Machine-learning estimates, not calculations

At the ML-HSE06 level, the F_O-Na_i pair in HfO2 (Pca21) shows a defect-pair binding energy for F_O(+1) + Na_i(+1) → F_O–Na_i(+2) of -0.14 eV.
According to surrogate r2SCAN, Fe_Al + V_Al complex with charge -1 in Al2O3 (θ-phase) has a kinetic barrier to long-range diffusion of 2.97 eV.
At the ML-predicted HSE06 level, an interstitial Li atom with O on the C sublattice as its nearest neighbour in 4H-SiC shows a defect-pair binding energy for O_C(0) + Li_i(+1) + e⁻ → O_C–Li_i(0) of 1.43 eV.
According to ML-HSE06, the Y_Ga substitutional defect immediately neighbouring La occupying one Ga site in wurtzite GaN has a neutral-state association energy of -0.05 eV.